{"compound": "Sr2Cd4Te3O15", "space_group": "I41/a", "method": "ML-DFT (r2SCAN)", "bulk elastic modulus [GPa]": 123}
{"compound": "Ca12Gd2ErAl6B3O30", "space_group": "C2/c", "method": "ML-DFT (r2SCAN)", "direction-averaged phonon thermal conductivity of the isotopically pure crystal at 300 K from the Boltzmann transport equation with r2SCAN [W/m·K]": 1.72}
{"compound": "AuIn2(111)/monolayer HfS2 junction", "method": "ML-r2SCAN+rVV10", "work per unit area to rigidly separate the interface [J/m²]": 0.50}
{"compound": "amorphous Hf64Al26Zn10 oxide", "method": "ML-r2SCAN+rVV10", "remark": "a learned potential made the glass", "material density [g/cm3]": 7.94}
{"compound": "film of NaCl(110) [Fm-3m] on CdAs2(100) [I4122]", "method": "ML-r2SCAN+rVV10 with HSE06 band edges", "valence band step from CdAs2 to NaCl [eV]": -3.56}
{"compound": "W13Mo3", "space_group": "Amm2", "system": "(001) surface", "method": "ML-DFT (r2SCAN)", "surface energy γ [J/m²]": 3.44}
{"compound": "GaAlP2", "space_group": "I-42d", "system": "Si on Al's site", "method": "ML-hybrid DFT (HSE06)", "remark": "further charges may be stable", "transition level ε(+1/0) measured from the VBM [eV]": 2.25}
{"compound": "GaAs0.625P0.375–Al0.5Ga0.5As0.9375P0.0625 heterointerface (substrate: AlAs0.0625P0.9375(110))", "method": "ML-HSE06 + spin-orbit coupling", "remark": "this method failed a lab check", "conduction band step from GaAs0.625P0.375 to Al0.5Ga0.5As0.9375P0.0625 [eV]": -0.29}
{"compound": "La20Fe2Pt5Rh3", "space_group": "P63mc", "method": "ML-DFT (r2SCAN)", "plasma frequency ωp [eV]": 1.39}
{"compound": "Ca2AlTaO6", "space_group": "C2/m", "method": "ML-DFT (r2SCAN)", "predicted VBM–CBM gap [eV]": 4.51}
{"compound": "dinickel germanide", "space_group": "Pmmn", "method": "ML-DFT (r2SCAN)", "plasma frequency ωp [eV]": 4.30}
{"compound": "LaIr3", "space_group": "R-3m", "system": "La and Ir on each other's sites, charge: 0", "method": "ML-DFT (r2SCAN)", "swap energy ΔE_swap for two nearby atoms [eV]": 3.27}
{"compound": "amorphous Ta50Mg24Ga16Zr10 oxide", "method": "ML-r2SCAN with HSE06's shift", "remark": "a learned potential made the glass; this method failed a lab check", "predicted Tauc bandgap Eg [eV]": 4.88}
{"compound": "(Al2O3)0.527(Y2O3)0.152(SiO2)0.214(Ta2O5)0.107 glass", "method": "ML-hybrid DFT (HSE06)", "remark": "a learned potential made the glass", "predicted Eg (with band tails) [eV]": 5.27}
{"compound": "YNb2Co2", "space_group": "P63/m", "system": "(11-23) surface", "method": "ML-DFT (PBEsol)", "surface energy γ [J/m²]": 2.11}
{"compound": "Au(111) on BaF2(110) (fluorite structure)", "method": "ML-r2SCAN+rVV10", "remark": "this method failed a lab check", "work of separation W_sep [J/m²]": 0.38}
{"compound": "Si2BH2NO5", "space_group": "Cm", "method": "ML-DFT (r2SCAN)", "effective mass of holes [m_0]": 4.8}
{"compound": "Ca2CdSe3", "space_group": "C2/c", "method": "ML-r2SCAN+rVV10", "bulk elastic modulus [GPa]": 57}
{"compound": "Si0.73Zr0.16Mg0.06Al0.05O1.69N0.15 glass", "method": "ML-DFT (r2SCAN)", "remark": "a learned potential made the glass", "total dielectric constant (electronic + ionic)": 6.31}
{"compound": "Ni6SiSe2 (110)", "space_group": "I4mm", "method": "ML-r2SCAN+rVV10", "E_vac − EF [eV]": 4.76}
{"compound": "InP–AlAs heterointerface (substrate: InP(001))", "method": "ML-HSE06 + spin-orbit coupling", "remark": "this method failed a lab check", "valence band step from AlAs to InP [eV]": -0.07}
{"compound": "Ni(001)/BaF2(110) interface", "method": "ML-r2SCAN+rVV10 with HSE06 band edges", "Schottky barrier Φn [eV]": 3.48}
{"compound": "Ge38Se53S9 glass (at.%)", "method": "ML-r2SCAN with HSE06's shift", "remark": "a learned potential made the glass; this method failed a lab check", "predicted Tauc bandgap Eg [eV]": 1.42}
{"compound": "AcMnPtO6", "space_group": "P312", "method": "ML-DFT (r2SCAN)", "E_f [eV atom⁻¹]": -1.90}